Surrogate-model predictions

| Formula | Symmetry | Case | Method | Migration barrier [eV] |
|---|---|---|---|---|
| Al2O3 | C2/m | N migration by the interstitial mechanism, θ-phase, charge +1 | surrogate r2SCAN meta-GGA | 1.37 |
| SiC | F-43m | Ni migration by the interstitial mechanism, 3C, charge +2 | surrogate HSE06 hybrid DFT | 2.84 |